Predictions of a model fitted to DFT for possibly hypothetical materials:

With ML-r²SCAN, we obtain for Zn9In2Ga in P4/mmm a Re εr at 633 nm wavelength of -34.3.